{"formula": "Ho2KCsS4", "sg": "P1", "case": "Cs-on-Ho antisite", "xc": "ML-DD-RSH-CAM", "remark": "further charges may be stable; 4f levels left out", "acceptor level (0/-) above Ev [eV]": 1.16}
{"formula": "Al4Ir3RhLa2", "sg": "P-4m2", "xc": "ML-r2SCAN meta-GGA", "plasma frequency [eV]": 3.75}